Neural-network predictions.

orthorhombic Zr2SrO5 (Cmme, No. 67) was studied in ML-HSE06, where its estimated Eg equals 5.27 eV. Within ML-HSE06+D3, Ba(OH)2 (Pnma) is found to have an estimated Eg of 6.04 eV. Within ML-HSE06, monoclinic GeO5Bi (C2/c, No. 15) is found to have an estimated Eg of 1.80 eV. orthorhombic SbTeO3Cl (Pnma, No. 62) was studied in ML-G0W0 with spin-orbit coupling, where its estimated Eg equals 5.08 eV. Ba3NbAs2PO (P-1) was studied in ML-HSE06, where its estimated Eg equals 1.55 eV. monoclinic Ag4Ba3Sb4 (C2/m, No. 12) was studied in ML-HSE06, where its estimated Eg equals 0.00 eV. trigonal GaBiTeO6 (P312, No. 149) was studied in ML-DD-RSH-CAM with spin-orbit coupling, where its estimated Eg equals 4.01 eV. Within ML-HSE06, tetragonal ThPd2S4 (I4_1/a, No. 88) is found to have an estimated Eg of 1.79 eV. Within ML-HSE06, trigonal InCu2Tl3F9 (P31m, No. 157) is found to have an estimated Eg of 0.76 eV. rhombohedral Al3FeCu4O8 (R-3m, No. 166) was studied in ML-HSE06, where its estimated Eg equals 2.04 eV. tetragonal C14H6CoRbS2O8 (I4_1/a, No. 88) was studied in ML-HSE06, where its estimated Eg equals 3.87 eV. hexagonal Ta3YS6 (P6_322, No. 182) was studied in ML-HSE06, where its estimated Eg equals 0.98 eV. monoclinic AlAuSeS (Cc, No. 9) was studied in ML-DD-r2SCANH with spin-orbit coupling, where its estimated Eg equals 3.03 eV. Within ML-HSE06, trigonal Ru2Fe2Na2O9 (P-3c1, No. 165) is found to have an estimated Eg of 2.37 eV. monoclinic Cd3O2Cl2 (P2_1/c, No. 14) was studied in ML-GW (G0W0 from r2SCAN), where its estimated Eg equals 2.90 eV. In2SnSe4 (I-4) was studied in ML-HSE06, where its estimated Eg equals 1.38 eV. Within ML-HSE06, orthorhombic Al10Mg3Ba12Te3Se27 (Pnma, No. 62) is found to have an estimated Eg of 2.89 eV. rhombohedral Ca2Mg2CN4 (R-3m, No. 166) was studied in ML-HSE06, where its estimated Eg equals 3.40 eV. triclinic C32H24Br4N8O10Zn (P-1, No. 2) was studied in ML-HSE06, where its estimated Eg equals 3.32 eV. Ta3SiB6 (P63/mcm) was studied in ML-HSE06, where its estimated Eg equals 0.00 eV. tetragonal Be2GeSiAs4 (I-4, No. 82) was studied in an ML model of an optimally tuned hybrid with spin-orbit coupling, where its estimated Eg equals 1.28 eV. Within ML-G0W0 with spin-orbit coupling, HgAlGaTe4 (P212121) is found to have an estimated Eg of 1.62 eV. Within ML-GW (G0W0 from HSE06), tetragonal Zn16CuNa7Si8O32 (I-42m, No. 121) is found to have an estimated Eg of 2.85 eV. Within ML-HSE06, monoclinic BeRbCsBr4 (P2_1/m, No. 11) is found to have an estimated Eg of 5.77 eV.